| Formula | Space group | Case | Theory | Result |
|---|---|---|---|---|
| B2BaF2Mg2O6Zn | P-3 | at 300 K | ML-r²SCAN | median velocity of the phonons responsible for heat conduction 3.0 km s⁻¹ |
| Ca5Ga2Sb6 | Pbam | - | ML-r2SCAN+rVV10 | predicted dE_g^dir/d ln V 0.0 eV |
| Cl6MgZr | C2/m | - | ML-r2SCAN+rVV10 shifted to the HSE06 gap | Abbe number 25 |
| olivine GeMn2O4 (110) | - | - | ML-r2SCAN+U | offset of occupied surface levels above the VB edge 0.7 eV |
| CrRu6W | Cmmm | - | ML-r²SCAN | longitudinal elastic wave velocity (vl) 6.2 km s⁻¹ |
| Ba2O12Pr2W2Zn | R-3 | - | ML-r²SCAN | phonon free energy Fph(100 K) 57 meV atom⁻¹ |
| HfAg6In5 | Cmmm | - | ML-r²SCAN | worst-axis ρ0λ 25 ×10⁻¹⁶ Ω m² |
| Hf2Pd9Bi | P4/mmm | - | ML-r²SCAN | absorptive part of the interband relative permittivity at 5 eV 9 |